Mg6Ag3Cd (P21/m), neutral Ag vacancy, Ag-rich by ML-r2SCAN → defect formation energy 0.72 eV
Na3Cd12Si2B17O43 (P2/c, no. 13), neutral Na vacancy, Na-rich limit by ML-r2SCAN → defect formation energy 4.43 eV
Sr3ZnRhO6 (R-3c, no. 167), neutral O vacancy, O-rich limit by ML-r2SCAN → defect formation energy 3.21 eV
Cr2As (P4/nmm, no. 129), neutral Cr vacancy, Cr-rich limit by ML-r2SCAN → defect formation energy 0.09 eV